Bi$_{8}$Cu$_{7}$S$_{15}$ in C2/m, #12 was studied in ML-r2SCAN meta-GGA, where its estimated bandgap energy equals 0.0 eV.
the junction between AlP and In$_{x}$Ga$_{1-x}$P (x = 0.0625) on AlP(001) was studied in ML-HSE06 + spin-orbit coupling (remark: this method failed a lab check), where its E$_{c}$(second layer) - E$_{c}$(first layer) equals 0.6 eV.
melt-quenched amorphous Zn$_{0.86}$Ti$_{0.14}$O$_{0.86}$N$_{0.19}$ was studied in ML-r2SCAN+rVV10 (remark: a learned potential made the glass), where its Young's modulus equals 96 GPa.
Ca$_{2}$In$_{2}$O$_{5}$ in Pnma, #62 was studied in ML-HSE06 hybrid DFT, where its ε$_{∞}$ equals 3.6.